A fitted model's guesses (not simulated directly):

ML-r2SCAN+U run on Mg3Co9In16 [C222, #21] finished: largest atomic moment = 1.70 μB
ML-r²SCAN run on CaB3N [P21/c, #14], neutral N monovacancy finished: change of the net moment by a vacancy = 0.013 μB
ML-r²SCAN run on Mg3Ag4Al [R-3m] finished: resistivity times mean free path along worst axis = 12.0 ×10⁻¹⁶ Ω m²
ML-r2SCAN shifted to the HSE06 gap run on FrKCeCl6 [P-31c, #163] finished: refractive index at 589 nm (across c) = 1.71
ML-r²SCAN run on YMg2Sn2 [P4/mmm, #123] finished: Debye temperature = 211 K
ML-r²SCAN run on Li7Ge3B2O13 [P-1, #2] finished: predicted least direct gap slope with log volume = -0.52 eV
ML-r²SCAN run on K3CrMn2P3 [Cmme] finished: reflectance (650 nm) = 29.4 %
ML-r²SCAN run on Mn3PdC [Cmcm] finished: Poisson ratio = 0.271